Machine-learning estimates, not calculations

Compound	Space group	Case	Functional	Remark	Result
zinc blende Si0.5Ge0.5	-	Se–B complex (Se(Si)–B(Si)), alloy in an ordered configuration	estimated HSE06	shallow levels aren't counted	(0/-) thermodynamic transition level above the valence band edge 0.99 eV
monoclinic HfO2	P21/c	Te on O's site next to interstitial N	ML-estimated HSE06	-	Eb (EF = Ev + Eg/2, positive if bound) 0.54 eV
magnesium oxide	-	Hf–Ga complex (Hf(Mg)–Ga(Mg))	surrogate HSE06	-	Eb (EF = Ev + Eg/2, positive if bound) -0.71 eV
wurtzite GaN	P63mc	Hf on Ga's site next to interstitial F	surrogate HSE06	-	Eb (Hf(Ga)⁺ + F(i)⁺ → (Hf(Ga)–F(i))²⁺, positive if bound) 0.01 eV
hexagonal silicon carbide	P6_3mc	C-vacancy-assisted migration of C-site N, 4H, -3 charge state	surrogate HSE06	-	migration barrier 3.9 eV
cubic scandium oxide	-	Zn–N complex (Zn(Sc)–N(O))	estimated HSE06	-	Eb (N(O)⁺ + Zn(Sc)⁻ → (N(O)–Zn(Sc))⁰, positive if bound) 1.08 eV
α-quartz silica	-	O–Al complex (O(Si)–Al(Si))	surrogate HSE06	-	Eb (Al(Si)⁰ + O(Si)⁺ → (Al(Si)–O(Si))⁺, positive if bound) 1.87 eV
CaF2	Fm-3m	Ge on Ca's site next to Sr on Ca's site	ML-HSE06	-	Eb (neutral defects, positive if bound) 0.17 eV